{"formula": "melt-quenched amorphous Ta0.52La0.22Hf0.16B0.1O2.1", "xc": "ML-r²SCAN with HSE06's shift", "remark": "a learned potential made the glass; this method failed a lab check", "estimated Tauc gap [eV]": 4.9}
{"formula": "melt-quenched amorphous Ta0.49Bi0.27Si0.24O2.11", "xc": "ML-r²SCAN with HSE06's shift", "remark": "a learned potential made the glass; this method failed a lab check", "estimated Tauc gap [eV]": 4.4}
{"formula": "amorphous Bi84Si16 oxynitride with 22% N", "xc": "ML-r²SCAN with HSE06's shift", "remark": "a learned potential made the glass; this method failed a lab check", "estimated Tauc gap [eV]": 2.7}
{"formula": "a-In0.67Sb0.33", "xc": "ML-r²SCAN with HSE06's shift", "remark": "a learned potential made the glass; this method failed a lab check", "estimated Tauc gap [eV]": 0.4}
{"formula": "melt-quenched amorphous Ga0.15Se0.39S0.46", "xc": "ML-r²SCAN with HSE06's shift", "remark": "a learned potential made the glass; this method failed a lab check", "estimated Tauc gap [eV]": 1.5}
{"formula": "melt-quenched amorphous Ge0.05Se0.65S0.3", "xc": "ML-r²SCAN with HSE06's shift", "remark": "a learned potential made the glass; this method failed a lab check", "estimated Tauc gap [eV]": 1.7}
{"formula": "melt-quenched amorphous hafnium silicon oxynitride (Si/(Hf+Si) = 0.08, N/(N+O) = 0.5)", "xc": "ML-r²SCAN with HSE06's shift", "remark": "a learned potential made the glass; this method failed a lab check", "estimated Tauc gap [eV]": 3.3}
{"formula": "melt-quenched amorphous indium silicon oxynitride (Si/(In+Si) = 0.35, N/(N+O) = 0.33)", "xc": "ML-r²SCAN with HSE06's shift", "remark": "a learned potential made the glass; this method failed a lab check", "estimated Tauc gap [eV]": 2.6}
{"formula": "melt-quenched amorphous Nb0.64Lu0.21Al0.15O2.14", "xc": "ML-r²SCAN with HSE06's shift", "remark": "a learned potential made the glass; this method failed a lab check", "estimated Tauc gap [eV]": 4.3}
{"formula": "melt-quenched amorphous In0.4Si0.34Ta0.26O1.93", "xc": "ML-r²SCAN with HSE06's shift", "remark": "a learned potential made the glass; this method failed a lab check", "estimated Tauc gap [eV]": 4.4}
{"formula": "melt-quenched amorphous boron lanthanum oxynitride (La/(B+La) = 0.12, N/(N+O) = 0.65)", "xc": "ML-r²SCAN with HSE06's shift", "remark": "a learned potential made the glass; this method failed a lab check", "estimated Tauc gap [eV]": 4.5}
{"formula": "melt-quenched amorphous Hf0.13Ge0.26Sb0.18Te0.43", "xc": "ML-r²SCAN with HSE06's shift", "remark": "a learned potential made the glass; this method failed a lab check", "estimated Tauc gap [eV]": 0.7}
{"formula": "amorphous As19Sb5S54Se22", "xc": "ML-r²SCAN with HSE06's shift", "remark": "a learned potential made the glass; this method failed a lab check", "estimated Tauc gap [eV]": 1.8}
{"formula": "melt-quenched amorphous Ta0.49Al0.34Ge0.17O2.075", "xc": "ML-r²SCAN with HSE06's shift", "remark": "a learned potential made the glass; this method failed a lab check", "estimated Tauc gap [eV]": 4.9}
{"formula": "melt-quenched amorphous Ti0.48B0.26Al0.26O1.74", "xc": "ML-r²SCAN with HSE06's shift", "remark": "a learned potential made the glass; this method failed a lab check", "estimated Tauc gap [eV]": 4.2}
{"formula": "melt-quenched amorphous Ge0.34B0.37Se0.09S0.2", "xc": "ML-r²SCAN with HSE06's shift", "remark": "a learned potential made the glass; this method failed a lab check", "estimated Tauc gap [eV]": 1.3}
{"formula": "melt-quenched amorphous Ag0.21Ge0.22P0.11Se0.46", "xc": "ML-r²SCAN with HSE06's shift", "remark": "a learned potential made the glass; this method failed a lab check", "estimated Tauc gap [eV]": 1.0}
{"formula": "melt-quenched amorphous Ge0.55Te0.17Se0.28", "xc": "ML-r²SCAN with HSE06's shift", "remark": "a learned potential made the glass; this method failed a lab check", "estimated Tauc gap [eV]": 0.5}
{"formula": "amorphous Ca55Al45 oxynitride with 31% N", "xc": "ML-r²SCAN with HSE06's shift", "remark": "a learned potential made the glass; this method failed a lab check", "estimated Tauc gap [eV]": 3.7}
{"formula": "melt-quenched amorphous Pb0.35Sb0.34Te0.31", "xc": "ML-r²SCAN with HSE06's shift", "remark": "a learned potential made the glass; this method failed a lab check", "estimated Tauc gap [eV]": 0.5}
{"formula": "melt-quenched amorphous lutetium zirconium oxynitride (Zr/(Lu+Zr) = 0.49, N/(N+O) = 0.17)", "xc": "ML-r²SCAN with HSE06's shift", "remark": "a learned potential made the glass; this method failed a lab check", "estimated Tauc gap [eV]": 3.8}
{"formula": "amorphous Ge17Se76Si7", "xc": "ML-r²SCAN with HSE06's shift", "remark": "a learned potential made the glass; this method failed a lab check", "estimated Tauc gap [eV]": 1.7}
{"formula": "amorphous Al25.1Zr6.4Hf4.5Si1.5O62.5", "xc": "ML-r²SCAN with HSE06's shift", "remark": "a learned potential made the glass; this method failed a lab check", "estimated Tauc gap [eV]": 5.6}
{"formula": "melt-quenched amorphous hafnium lutetium oxynitride (Lu/(Hf+Lu) = 0.19, N/(N+O) = 0.16)", "xc": "ML-r²SCAN with HSE06's shift", "remark": "a learned potential made the glass; this method failed a lab check", "estimated Tauc gap [eV]": 4.1}
{"formula": "melt-quenched amorphous Ge0.24As0.04Sb0.3Te0.42", "xc": "ML-r²SCAN with HSE06's shift", "remark": "a learned potential made the glass; this method failed a lab check", "estimated Tauc gap [eV]": 0.4}
{"formula": "melt-quenched amorphous Hf0.36Ta0.34Al0.3O2.02", "xc": "ML-r²SCAN with HSE06's shift", "remark": "a learned potential made the glass; this method failed a lab check", "estimated Tauc gap [eV]": 4.9}
{"formula": "melt-quenched amorphous Ge0.32As0.26Te0.19Se0.23", "xc": "ML-r²SCAN with HSE06's shift", "remark": "a learned potential made the glass; this method failed a lab check", "estimated Tauc gap [eV]": 0.7}
{"formula": "melt-quenched amorphous Ta0.54Hf0.32Si0.14O2.27", "xc": "ML-r²SCAN with HSE06's shift", "remark": "a learned potential made the glass; this method failed a lab check", "estimated Tauc gap [eV]": 4.9}
{"formula": "melt-quenched amorphous Zr0.62Ti0.27Ba0.11O1.89", "xc": "ML-r²SCAN with HSE06's shift", "remark": "a learned potential made the glass; this method failed a lab check", "estimated Tauc gap [eV]": 4.5}
{"formula": "melt-quenched amorphous Sn0.21Ge0.19Te0.6", "xc": "ML-r²SCAN with HSE06's shift", "remark": "a learned potential made the glass; this method failed a lab check", "estimated Tauc gap [eV]": 0.3}
{"formula": "amorphous Sn48In28Ti24 oxide", "xc": "ML-r²SCAN with HSE06's shift", "remark": "a learned potential made the glass; this method failed a lab check", "estimated Tauc gap [eV]": 3.2}
{"formula": "melt-quenched amorphous Ge0.26Te0.28S0.46", "xc": "ML-r²SCAN with HSE06's shift", "remark": "a learned potential made the glass; this method failed a lab check", "estimated Tauc gap [eV]": 1.2}